* monoclinic SrAl4O7 (110)/cubic HgF2 (111): ML-r2SCAN+rVV10 shortest nearest-neighbour distance across the interface 1.79 Å
* FeSbAs2O6 [C2/c]: ML-r2SCAN+U+rVV10 maximum phonon gap 40 cm^-1
* a-As0.09Sb0.32Te0.54Se0.05: ML-r2SCAN+rVV10 (remark: a learned potential made the glass) mean coordination number (MCN) 2.6
* C22H12Ga6NiS4 [P-1]: ML-r2SCAN+rVV10 spacing of the two lowest conduction bands in the spin channel of the CBM 0.13 eV
* elpasolite Cs2LiEuCl6: ML-r2SCAN+rVV10 hydrostatic bulk modulus 25 GPa
* junction between InxAl1−xN (x = 0.3125) and InxAl1−xN (x = 0.1875) grown on Al0.5Ga0.5N(10−10): ML-HSE06 with spin–orbit coupling estimated band gap of the second layer 3.76 eV
* MnSbCl6 [R-3]: ML-r2SCAN+U theoretical density 3.07 g/cc
* ZrNi9Ti2 [P4/mmm]: ML-r2SCAN meta-GGA interband part of Im ε(ω) at a photon energy of 1.25 eV 42.8
* BiIn3S6 [Pnma]: ML-r2SCAN+rVV10 hydrostatic bulk modulus 42 GPa
* RbCeFeS3 [Cmcm], evaluated at temperature T = 300 K: ML-r2SCAN+rVV10 lattice part of the thermal conductivity along c 1.75 W/m·K
* SrMg2AuPd [I4mm]: ML-r2SCAN meta-GGA reflectivity (550 nm) 69.7 %
* hexagonal TiSe (10-10)/orthorhombic Ca2Si (001) contact: ML-r2SCAN+rVV10 with HSE06 band edges (remark: this method failed a lab check) Schottky barrier Φp 0.08 eV
* Na2MgBr2Cl2 [Cmmm]: ML-r2SCAN with spin–orbit coupling SOC-induced spin-splitting parameter α (conduction band) 0.0000 eV Å
* HoV4Si5 [P1]: ML-r2SCAN meta-GGA (remark: probably metallic, and in good metals electrons carry most of the heat) minimum phonon thermal conductivity 1.41 W/m·K
* CdCu5Se2S7 [P4/mbm]: ML-r2SCAN meta-GGA universal elastic anisotropy (AU) 0.60
* Sr6BeZr(BO3)6 [R-3]: ML-r2SCAN shifted to the HSE06 gap ideal solar cell efficiency η (thickness L = 0.5 μm, direct absorption) 0.1 %
* BaCaCl4 [I41/a]: ML-r2SCAN+rVV10 shifted to the HSE06 gap 589 nm absorption coefficient due to k-conserving transitions 0.0 per μm
* Sr4Ca2S3O3 [Pnma], evaluated at temperature T = 300 K: ML-r2SCAN+rVV10 frequency below which phonons contribute 50% of κL 53.1 cm^-1
* Cs2RbPb3I9 [Pnma]: ML-r2SCAN meta-GGA ε_ionic 13.5
* Na2As [R-3m]: ML-r2SCAN+rVV10 average volume per atom 24.5 Å3/atom
* Rb2BeSnF8 [R-3]: ML-r2SCAN+rVV10 maximum ωLO(Γ) 869 cm^-1
* MgZnSeO6 [P312]: ML-r2SCAN+U shifted to the HSE06 gap 589 nm absorption coefficient due to k-conserving transitions 0.0 per μm
* Li3CoMnO5 [C2/m]: ML-r2SCAN+U max. atomic-sphere spin moment ms 2.63 μ_B
* K2FeV2O7 [P-421m]: ML-r2SCAN+U average volume per atom 16.5 Å3/atom